Machine-learning estimates for materials that may not exist.

We ran ML-r²SCAN+rVV10 on P4/nbm BaAl2Te4(100) on Cmce BaSiN2(010) (remark: this method failed a lab check) and found that its work of separation is 0.29 J/m².
We ran an ML model of a learned potential on amorphous Al60Y24Si16 oxide and found that its density is 3.43 g/cm³.
When melt-quenched amorphous Sc15Ge9Se76 (at.%) is calculated with ML-r²SCAN+D3 (remark: a learned potential made the glass), the formation energy is -0.39 eV/atom.
When (H3O)Cu3(PO2)2(SeO3)4·H2O (space group P-1, #2) is calculated with ML-r²SCAN+rVV10, the hole mass is 11.6 m_e.
We ran ML-r²SCAN+rVV10 on SrZnTe2 (space group I4/mcm) and found that its energy of formation is -1.18 eV/atom.
When the (012) surface of Ca2Zn2In (space group Immm) is calculated with ML-DFT-r2SCAN, the work function is 3.21 eV.
When Ag2Sb2O (space group P-1) is calculated with ML-DFT-r2SCAN, the phonon-limited resistivity at 300 K is 52 μΩ cm.
When P42/mnm IrO2(100) on R-3m SrZrN2(10-14) is calculated with ML-r²SCAN+rVV10 with HSE06 band edges (remark: this method failed a lab check), the electron barrier is 0.56 eV.
We ran ML-r²SCAN+U on Ba4Li2Ta3VNi3O17 (space group Im-3m, #229) (300 K) and found that its isotopically pure lattice thermal conductivity is 4.1 W/(m K).
When the (11-23) surface of Fe3N2 (space group R-3c) is calculated with ML-RPBE, the adsorption energy of H by RPBE is -0.43 eV.
When Y3In3SiO5 (space group P-31m, #162) is calculated with ML-r²SCAN+rVV10, the energy of formation is -2.49 eV/atom.
We ran ML-DFT-r2SCAN on RaGeO3(012) surface (space group P2_12_12_1, #19) (from the bulk band edges) and found that its ionization energy is 6.04 eV.
When Rb4Ho2TlBr6Cl5 (space group I4/m) is calculated with ML-DFT-HSE06 (remark: 4f levels left out), the predicted band gap is 5.03 eV.
We ran ML-DFT-r2SCAN on a TaAl3/diamond(100) stack and found that its interface energy is 4.02 J/m².
We ran ML-r²SCAN+rVV10 on RbLaSnSe3 (space group P2_1/m, #11) and found that its energy of formation is -1.51 eV/atom.
When YPa3V4WSi3O28 (space group P1, #1) is calculated with ML-r²SCAN+U+rVV10, the predicted band gap is 3.06 eV.
When amorphous SiO2/HfO2 with an oxide layer of 75% Cs and 25% Zr is calculated with ML-DFT-r2SCAN (remark: a learned potential made the glass; this method failed a lab check; the HfO2 is largely crystalline), the threshold shift is -1.700 V.
We ran ML-r²SCAN+rVV10 on neutral V_{S} in InGaSe3S2 (space group Cc, #9) (at the S-rich extreme) and found that its defect formation energy is 1.45 eV.
When the interface of AgNbO3 with KNbO3, pseudomorphic on NaNbO3(001) is calculated with an ML model of a dielectric-dependent hybrid+SOC (remark: this method failed a lab check), the electron barrier from the first layer into the second is -0.08 eV.
When La2PdSi2 (space group C2/m) is calculated with ML-DFT-r2SCAN, the shear modulus is 37.7 GPa.
When amorphous Cu70Nb17Ba13 oxynitride with 58% N is calculated with ML-r²SCAN+rVV10 (remark: a learned potential made the glass), the density is 5.42 g/cm³.
We ran ML-r²SCAN+rVV10 with HSE06 band edges on single-layer PtTe2 in contact with Zn(10-10) (remark: this method failed a lab check) and found that its electron barrier is 0.70 eV.
When CaCu2S2 (space group Pnma, #62) is calculated with ML-r²SCAN+rVV10, the mean electron mass is 0.31 m_e.
We ran ML-DFT-r2SCAN on Na2NiBr4(230) surface (space group Pbam, #55) and found that its surface energy is 0.20 J/m2.